CaSrMg6 (Amm2)
functional: ML-r²SCAN
unscreened plasma energy of free electrons: 4.62 eV

Zn₂Mg₂Ge₃ (C2/m)
functional: ML-r²SCAN
unscreened plasma energy of free electrons: 4.75 eV

ordered NbSb₀.₈P₁.₂Ir₂ (P2₁/m)
functional: ML-r²SCAN
unscreened plasma energy of free electrons: 2.06 eV

Sr₉Sb₃Zr₂ (P3̄m1)
functional: ML-r2SCAN+rVV10
unscreened plasma energy of free electrons: 1.61 eV

ScMoB₂ (Amm2)
functional: ML-r²SCAN
unscreened plasma energy of free electrons: 4.38 eV

Pr₄AlSi₃ (Pmm2)
functional: ML-r²SCAN
unscreened plasma energy of free electrons: 2.84 eV

TaNi₅Ge₄ (P4/mmm)
functional: ML-r²SCAN
unscreened plasma energy of free electrons: 5.07 eV

CaMgGe (I4/mmm)
functional: ML-r²SCAN
unscreened plasma energy of free electrons: 1.45 eV

Sc₂Mn₅Al₉VRu₃ (Pm)
functional: ML-r²SCAN
unscreened plasma energy of free electrons: 2.01 eV

La3Y3TiBi5 (P-3m1)
functional: ML-r2SCAN+rVV10
unscreened plasma energy of free electrons: 1.81 eV

SePt₃B₂ (Pm)
functional: ML-r²SCAN
unscreened plasma energy of free electrons: 4.12 eV

ZnAgRuPt (Cmcm)
functional: ML-r²SCAN
unscreened plasma energy of free electrons: 5.01 eV